- Sr3Ni2Ga3 (space group C2/m): ML-r²SCAN shear modulus G 23.5 GPa
- triclinic Fr₃V₅Mo₁₀N₁₈ (space group P1): ML-r²SCAN shear modulus G 65 GPa